Task: estimate the ML-r2SCAN result for Fe3Ni4B4Pt (P4_2/nnm).
Answer: ratio of absorption cross-section to particle volume for a small sphere suspended in water at wavelengths of 700 to 1350 nm 4.7 μm²/μm³

Q: What does ML-r2SCAN give for V3Ge3O (P-1)?
A: The R at λ = 550 nm is 49 %.

Task: estimate the ML-r2SCAN result for La2Sc5Au (I4mm).
Answer: ρ·λ 27 ×10⁻¹⁶ Ω m²

Task: estimate the ML-r2SCAN result for BaTa2Ga2 (P4/nmm).
Answer: imaginary part of the interband dielectric function at 0.75 eV 27

Q: What does ML-r2SCAN+rVV10 give for MgAg2Sn2Ir2Se9 (I-42m)?
A: The vibrational Helmholtz free energy at 100 K is 21 meV/atom.

Q: What does ML-r2SCAN+rVV10 give for yttrium aluminum silicon oxide glass (Al/(Y+Al+Si) = 0.32, Si/(Y+Al+Si) = 0.29) (remark: a learned potential made the glass)?
A: The bond length averaged over all bonds is 2.02 Å.

Q: What does ML-r2SCAN give for Ba3Dy8Mg6Zn3Ga27Pd2 (P1)?
A: The C33 is 123 GPa.

Q: What does ML-r2SCAN give for Bi2GeZrSe6 (C2)?
A: The predicted Eg^dir is 1.1 eV.

Task: estimate the ML-r2SCAN result for Ca2AuAlO4 (P-3m1).
Answer: cohesion energy 5.5 eV/atom

Q: What does ML-r2SCAN shifted to the HSE06 gap give for Na2Ca(SeO4)2 (C2)?
A: The linear absorption coefficient (direct transitions, 589 nm) is 0 per μm.

Task: estimate the ML-HSE06 result for InPSe2S2 (C2).
Answer: refractive index 2.4

Q: What does ML-r2SCAN+rVV10 with HSE06 band edges give for an aluminum atom occupying a germanium lattice site in BaCu2GeSe4 (P3_121) (Δμ at the growth limit of lowest defect ΔHf) (remark: further charges may be stable)?
A: The defect formation energy of the -1 charge state for EF at the valence band edge is 0.7 eV.

Q: What does ML-r2SCAN give for La3In2Nb (P-3m1)?
A: The average sound speed v_avg is 1.9 km s⁻¹.

Task: estimate the ML-r2SCAN result for Sc4AuAl3 (R-3m).
Answer: R at λ = 633 nm 57 %

Q: What does ML-r2SCAN+rVV10 give for Cs2NiP2 (Cmcm) (at T = 300 K)?
A: The upper cut-off frequency enclosing 90% of the integrated spectral thermal conductivity κ(ω) is 113 cm^-1.

Task: estimate the ML-r2SCAN result for Mn2Pd5Al (P4/mmm).
Answer: reflectance trough wavelength 565 nm

Q: What does ML-r2SCAN+rVV10 give for Ca3NiAt2Au2 (P2)?
A: The largest local moment is 0.6 μB.

Q: What does ML-r2SCAN give for Sc12Re3WC16 (R3)?
A: The cohesion energy is 6.9 eV/atom.

Q: What does ML-r2SCAN+rVV10 give for Sr7Ca21Zn37Ag2Au4 (P4/mmm)?
A: The density of states at the Fermi level is 0.53 per eV per atom.

Task: estimate the ML-r2SCAN result for CeZn3 (Pnma).
Answer: ρ·λ 24 ×10⁻¹⁶ Ω m²

Task: estimate the ML-r2SCAN result for the (100) surface of MgCd3S4 (P-43m) (from the bulk band edges).
Answer: E_vac − E_CBM 3.9 eV

Task: estimate the ML-r2SCAN+U result for Ca2MnWO6 (P21/c).
Answer: average sound speed v_avg 3.9 km s⁻¹

Task: estimate the ML-r2SCAN+U result for CoIn2SnO6 (R3) (at T = 300 K).
Answer: lattice thermal conductivity along [001] 9 W/m-K

Q: What does ML-r2SCAN give for Pr3WO6Br3 (P6_3/m)?
A: The K is 85 GPa.

Task: estimate the ML-r2SCAN result for Ni3Ag2Zn4 (C2/m).
Answer: lowest bare plasma energy over all polarisations 5.2 eV

Q: What does ML-r2SCAN give for HfMoIr6 (P4/mmm)?
A: The hyperbolic bandwidth is 0.00 eV.

Task: estimate the ML-r2SCAN result for MnFeCu (Imm2).
Answer: density of states at the Fermi level 0.51 per eV per atom

Task: estimate the ML-HSE06 with spin–orbit coupling result for the interface of Zn0.5Cd0.5S with Al0.5625Ga0.4375As0.6875Sb0.3125 on a (110) InP substrate.
Answer: predicted energy gap of the first layer 2.0 eV

Task: estimate the ML-r2SCAN result for Rb3AuO3 (P2/c) (at T = 300 K).
Answer: lattice thermal conductivity along [001] 1.4 W/m-K

Task: estimate the ML-r2SCAN with spin–orbit coupling result for C15H18AsNO (P-1).
Answer: valence-band spin splitting 0.0 meV

Task: estimate the ML-r2SCAN result for CaMg3Pt (P2_1/m).
Answer: imaginary part of the interband dielectric function at 1 eV 38

Task: estimate the ML-r2SCAN result for La2Cu4AlMn3 (P-4m2).
Answer: DOS at the Fermi level 0.60 per eV per atom